## Fe5O8 [C2/m], (010) surface plane
ML-r2SCAN+U results
predicted surface band gap: 0.71 eV